N on O's site in LuTaO4 [C2/c] was studied in ML-r2SCAN with HSE06 band edges (remark: further charges may be stable), where its transition level above valence band (0/-1) equals 1.9 eV.
Within ML-HSE06, zinc substituting for hafnium (Zn_Hf) in distorted perovskite CaHfS3 (remark: further charges may be stable) is found to have a transition level above valence band (0/-1) of 0.5 eV.
Within ML-HSE06, iron substituting for sulfur (Fe_S) in zinc-blende MgS (remark: further charges may be stable) is found to have a transition level above valence band (0/-1) of 3.6 eV.
Within ML-HSE06, a missing fluorine atom (v_F) in SrRuF5 [C2/c, no. 15] (remark: further charges may be stable) is found to have a transition level above valence band (0/-1) of 2.8 eV.
Within ML-HSE06, a nitrogen antisite on the gallium site (N_Ga) in GaN [F-43m, no. 216] (remark: further charges may be stable) is found to have a transition level above valence band (0/-1) of 2.4 eV.
Within ML-r2SCAN with HSE06 band edges, niobium substituting for aluminum (Nb_Al) in Y3ScAl4O12 [Pm, no. 6] (remark: further charges may be stable) is found to have a transition level above valence band (0/-1) of 5.5 eV.
Scandium substituting for calcium (Sc_Ca) in scheelite-type CaSeO4 was studied in ML-r2SCAN with HSE06 band edges (remark: further charges may be stable), where its transition level above valence band (0/-1) equals 4.0 eV.
Bismuth substituting for antimony (Bi_Sb) in SrLaSbTe [R3m, no. 160] was studied in ML-DD-RSH-CAM (remark: further charges may be stable), where its transition level above valence band (0/-1) equals 1.2 eV.
Arsenic substituting for selenium (As_Se) in ZrSe3 [P2_1/m, no. 11] was studied in ML-HSE06 (remark: further charges may be stable), where its transition level above valence band (0/-1) equals 0.5 eV.
Sulfur substituting for chlorine (S_Cl) in ScOCl [Pmmn, no. 59] was studied in ML-r2SCAN+rVV10 with HSE06 band edges (remark: further charges may be stable), where its transition level above valence band (0/-1) equals 2.8 eV.
Within ML-r2SCAN+rVV10 with HSE06 band edges, nitrogen substituting for selenium (N_Se) in ScSiSe3 [R-3, no. 148] (remark: further charges may be stable) is found to have a transition level above valence band (0/-1) of 0.5 eV.
Within ML-HSE06, a sulfur self-interstitial (S_i) in Ag2S2O5 [C2, no. 5] (remark: further charges may be stable) is found to have a transition level above valence band (0/-1) of 2.0 eV.
Within ML-DD-RSH-CAM, a sulfur antisite on the calcium site (S_Ca) in Ca3PbS4 [P2_1/m, no. 11] (remark: further charges may be stable) is found to have a transition level above valence band (0/-1) of 1.2 eV.
Within ML-HSE06, lithium substituting for strontium (Li_Sr) in La3IrSrSe7 [P6_3, no. 173] (remark: further charges may be stable) is found to have a transition level above valence band (0/-1) of 0.2 eV.
Within ML-HSE06, iron substituting for niobium (Fe_Nb) in Sr2GaNbO6 [I4/m, no. 87] (remark: further charges may be stable) is found to have a transition level above valence band (0/-1) of 1.4 eV.
Chlorine substituting for oxygen (Cl_O) in P4ON6 [Pnnm, no. 58] was studied in ML-DD-RSH-CAM (remark: further charges may be stable), where its transition level above valence band (0/-1) equals 3.9 eV.